amorphous SnO2-In2O3 (molar ratio 77.3:22.7) by ML-r²SCAN+rVV10 (remark: a learned potential made the glass) => dens. 6.7 g/cc
junction between KNbxSb1−xO3 (x = 0.25) and SrHfO3 (substrate: KTaO3(001)) by an ML model of a dielectric-dependent hybrid with spin–orbit coupling (remark: this method failed a lab check) => conduction band offset Ec(SrHfO3) − Ec(KNb0.25Sb0.75O3) 3.6 eV
Al1 Cu1 Te4 Zn2 [I-42m], Mg replacing Al (Mg_Al) by ML-r²SCAN+rVV10 with HSE06 band edges (remark: further charges may be stable) => transition level ε(0/-) measured from the VBM 0.0 eV
K2GeSe3 [P-1], As on Se's site, in the growth that favours it most by ML-r²SCAN+rVV10 with HSE06 band edges (remark: further charges may be stable) => defect formation energy with EF halfway between the VBM and CBM 1.1 eV